Surrogate-model predictions

estimated r2SCAN run on GaP in F-43m, Br on interstitial sites in charge state +1, zinc-blende finished: long-range migration barrier = 1.34 eV
ML-HSE06 run on corundum (Al2O3), N_O substitution beside Be on the Al site (remark: shallow levels aren't counted) finished: +1/0 charge-state transition energy above the VBM = 2.02 eV
estimated HSE06 run on silicon, Pt on Si's site next to interstitial Si (remark: shallow levels aren't counted) finished: +2/+1 transition level relative to the CBM (downward) = 0.91 eV
ML-predicted HSE06 run on zinc-blende ZnS, nearest-neighbour configuration of Sc on the Zn sublattice and the C_Zn substitutional defect finished: charge-neutral pair binding energy = 1.21 eV
estimated HSE06 run on HfZrO4 in Pc, complex of a La_Hf substitution and a P_Hf substitution, an ordered alloy finished: pair binding energy at total charge +2 = 0.68 eV
surrogate hybrid DFT (HSE06) run on bixbyite In2O3 in Ia-3, Mo on In's site next to interstitial vanadium (V, which isn't a vacancy) finished: pairing energy for Mo_In^2+ + vanadium_i^3+ ⇌ (Mo_In–vanadium_i)^5+ (positive means attraction) = -1.98 eV
surrogate HSE06 hybrid DFT run on 4H-SiC, complex of vanadium substituting for Si and Bi substituting for C finished: E_bind ((Bi_C-vanadium_Si)× formed from Bi_C• + vanadium_Si′, > 0 is attractive) = 1.46 eV
estimated HSE06 run on quartz-type GeO2, Ta_Ge-Te_O pair (remark: shallow levels aren't counted) finished: transition level for +3/+2 relative to the VBM = 0.99 eV
surrogate HSE06 run on wurtzite ZnO in P63mc, interstitial K next to interstitial Zn finished: binding energy (positive if they attract) (K_i(+1) + Zn_i(+2) + 2 e⁻ → K_i–Zn_i(+1)) = -0.39 eV
ML-predicted HSE06 run on Sc2O3 in Ia-3, F migration by the vacancy mechanism, bixbyite, on O's site, paired with a vacancy of O, charge +3 finished: rate-limiting migration barrier = 1.04 eV
ML-estimated HSE06 run on ceria (CeO2) in Fm-3m, nearest-neighbor pair of a Sc_Ce substitution and nitrogen on the oxygen site finished: binding energy (positive if they attract) (N_O(+5) + Sc_Ce(-1) → N_O–Sc_Ce(+4)) = 1.84 eV
surrogate r2SCAN run on SnO2 in P42/mnm, Ti migration by the interstitial mechanism, rutile, charge +2 finished: kinetic barrier to long-range diffusion = 1.08 eV
surrogate HSE06 run on monoclinic ZrO2, Mo_Zr-Re_Zr complex finished: binding energy for Mo_Zr(-1) + Re_Zr(-2) → Mo_Zr–Re_Zr(-3) = 0.07 eV
estimated HSE06 run on zinc-blende InP, one As atom in place of a host In atom directly beside the Ge_In substitutional defect finished: binding energy (positive if they attract) (As_In(+2) + Ge_In(+1) → As_In–Ge_In(+3)) = -0.52 eV
estimated r2SCAN run on Si3N4 in P63/m, palladium migration by the interstitial mechanism, β-phase, charge +1 finished: energy barrier for diffusion (excluding formation) = 0.28 eV
surrogate HSE06 run on cubic BAs in F-43m, Si_B-Li_i complex finished: binding energy for E_F pinned at the conduction band's bottom = 0.08 eV